Machine-learning estimates for known or invented materials (not first-principles results)

Cu2ScGaO4 (P-3m1), O-site N (N(O)) by ML-hybrid DFT (HSE06) (remark: further charges may be stable) -> charge-state transition level (0/-) referenced to the VBM 0.5 eV
InS (R3m), P on S's site by ML-r²SCAN+rVV10 with HSE06 band edges (remark: further charges may be stable) -> charge-state transition level (0/-) referenced to the VBM 0.4 eV